Estimates, from a fitted model

# ML-estimated optical refractive index; ML-estimated shear modulus [GPa]; ML-estimated Young's modulus [GPa]
K4PbTm0.03O2.97 (Pbca): 1.84 12.6 32.5
HgGe2N2: 2.62 39.8 98
Li6Zn2C4SeO16: 1.61 30.4 77
Ca13Sn10H12O34F10: 1.70 37.1 97
Hf4Hg5S13: 2.87 21.4 55
Ho2Ga4CuO10: 1.99 64 175
Mg2Si0.95Se0.05O4: 1.66 86 208
Ti(Bi3Se5)4 (I23): 4.66 16.2 41.9
Nd2O2.4S0.6 (P-3m1): 2.21 60 153
LaBeAgTe2S: 3.05 25.3 65
NiGeO3: 2.02 95 249
CaSeO3: 1.79 33.8 85
CsNdF4: 1.51 19.9 51
Zn0.502Hg0.5Te0.97Sb0.028: 3.24 17.7 46.7
Hf0.98Zr0.02SiO4: 1.91 115 296
Co2CO3F2 (P4/mbm): 1.68 40.1 102
Na2ZnI4: 1.81 4.75 12.5
Na2BaMo2Se14H12: 2.31 6.5 16.8
Zn0.986Te0.7172Ti0.0378Sb0.259 (F-43m): 3.19 22.8 59
KAgSO4: 1.61 14.6 37.3
Ba2CoAg2(TeO)2: 2.88 26.7 69
Ba2MgP2(H2O5)2: 1.66 34.9 86
Zn2Tl2S3O12: 1.72 22.7 55
N2H12CuI4O2: 1.85 6.9 17.9
KFeAsHO5: 1.80 30.3 78
CuF6H8S4Si: 1.62 10.7 27.8
Mg0.07Zn0.93O: 1.94 43.7 116
Ca3Fe2Si5Sn12O28: 2.11 27.3 69
AgErBr4: 1.96 9.0 24.1
Sr0.95Y0.05TiO3: 2.37 107 265
Si2H6: 1.64 4.59 11.2
Rb2Cd2S3O10.2Te1.8: 1.81 15.7 39.8